Neural-network predictions for known or invented materials

With ML-r2SCAN, we obtain for a neutral Y vacancy in Y4Ta2C5 (space group C2/m) (Y-rich) a formation energy of 4.65 eV.
With ML-r2SCAN, we obtain for a neutral N-site vacancy in Lu2 N4 Ta3 (space group P63/mmc, hexagonal) (nitrogen chemical potential at its upper limit) a formation energy of 3.28 eV.
Calculations on a neutral Sn-site vacancy in Ag8 Be1 Hg3 Sn4 Te16 (space group I-4, tetragonal) (tin chemical potential at its upper limit) with ML-r2SCAN+rVV10 yield a formation energy of 2.15 eV.
Calculations on a neutral Ga-site vacancy in Ba2 Ga1 O6 W1 (space group R-3m, rhombohedral) (gallium chemical potential at its upper limit) with ML-r2SCAN yield a formation energy of 1.08 eV.